Surrogate-model predictions for materials that may not exist (not first-principles results)

NbLaO₃ (space group Pbcm)
functional: ML-r²SCAN
estimated lowest direct bandgap: 1.3 eV